monolayer BiOBr supported on Ni (110) by ML-r²SCAN+rVV10 with HSE06 band edges (remark: this method failed a lab check) → E_c − E_F at the interface -0.57 eV